Estimated by a model fitted to DFT

We ran ML-predicted HSE06 on a nearest-neighbor N_O–Va_Hf pair in ferroelectric orthorhombic hafnium oxide (remark: shallow levels aren't counted) and found that its (3-/5-) defect level above the top of the valence band is 3.08 eV.
When a nearest-neighbor S_O–Si_In pair in bixbyite indium oxide in Ia-3, cubic is calculated with ML-estimated HSE06 (remark: shallow levels aren't counted), the (5+/3+) defect level above the top of the valence band is 0.81 eV.
We ran ML-HSE06 on a nearest-neighbor Li_Si–Sb_Si pair in α-quartz silica (remark: shallow levels aren't counted) and found that its (-/2-) defect level above the top of the valence band is 3.4 eV.
When N on C's site next to Sb on C's site in C in Fd-3m is calculated with surrogate HSE06 (remark: shallow levels aren't counted), the (+/0) defect level above the top of the valence band is 2.87 eV.
We ran ML-predicted HSE06 on the complex formed by substitutional vanadium and the vanadium interstitial in silicon (remark: shallow levels aren't counted) and found that its (+/0) defect level above the top of the valence band is 0.7 eV.
We ran estimated HSE06 on a nearest-neighbor Ge_Si–Mn_i pair in beta-silicon nitride (remark: shallow levels aren't counted) and found that its (+/0) defect level above the top of the valence band is 3.03 eV.
When a nearest-neighbor Ba_Sr–W_Sr pair in antiferrodistortive strontium titanate is calculated with ML-estimated HSE06 (remark: shallow levels aren't counted), the (3+/2+) defect level above the top of the valence band is 2.19 eV.
When a nearest-neighbor Si_O–Te_O pair in zinc oxide is calculated with ML-predicted HSE06 (remark: shallow levels aren't counted), the (4+/2+) defect level above the top of the valence band is 0.4 eV.